Formula & Method & Unrelaxed work of separation [J/m²] \\
\hline
Bi(0001)/ML GeSe junction & ML-r²SCAN+rVV10 & 0.40 \\
monolayer GaS on ZrSiS & ML-r²SCAN+rVV10 & 0.26 \\
Pt(111)/ML PtTe₂ junction & ML-r²SCAN+rVV10 & 1.79 \\
TiN(100)/ML WSe₂ junction & ML-r²SCAN+rVV10 & 0.64 \\
RhTe₂/ML PtS₂ junction & ML-r²SCAN+rVV10 & 0.34 \\
Ir(111)/ML MoSSe (Se side down) junction & ML-r²SCAN+rVV10 & 1.17 \\
Ta₂Se/ML MoS₂ junction & ML-r²SCAN+rVV10 & 0.35 \\
TiN(110)/ML PtSe₂ junction & ML-r²SCAN+rVV10 & 1.72 \\
Zr(0001)/ML InSe junction & ML-r²SCAN+rVV10 & 4.92 \\
monolayer WSi2N4 on Pt3Sn(111) & ML-r²SCAN+rVV10 & 0.48 \\
monolayer PtTe2 on TiSe2 & ML-r²SCAN+rVV10 & 0.30 \\
NiSi₂(110)/ML h-BN junction & ML-r²SCAN+rVV10 & 0.32 \\
AuAl₂(111)/ML PdS₂ junction & ML-r²SCAN+rVV10 & 1.42 \\
TiTe₂/ML MoSSe (Se side down) junction & ML-r²SCAN+rVV10 & 0.28 \\
monolayer InSe on Ir(110) & ML-r²SCAN+rVV10 & 2.06 \\
Ti₂CCl₂/ML MoSSe (S side down) junction & ML-r²SCAN+rVV10 & 0.30 \\